Machine-learning estimates, not calculations

Formula; Symmetry; System; Functional; Remark; Result
4H-SiC; P63mc; Ba_C-H_i complex; ML-estimated HSE06; shallow levels aren't counted; ε(-1/-2) − E_V 3.12 eV
α-Al2O3; R-3c; Sn-on-Al substitution directly beside the Cl interstitial; ML-predicted HSE06; shallow levels aren't counted; E(+1/0) − E_VBM 3.82 eV
monoclinic ZrO2; -; first-neighbour pair formed by substitutional Zn on the Zr site and Hf occupying one Zr site; surrogate HSE06; shallow levels aren't counted; +1/0 charge-state transition energy above the VBM 0.54 eV